Estimates for ideal, clean interfaces

ML-estimated r2SCAN+rVV10 gives P-3m1 NiTe2(0001) on Pnnm NiSb2(010) a separation work of 0.6 J m-2.
ML-estimated r2SCAN+rVV10 gives I4/mmm HfH2(112) on R-3m RbHoS2(10-11) (remark: this method failed a lab check: work of separation) a separation work of 1.1 J m-2.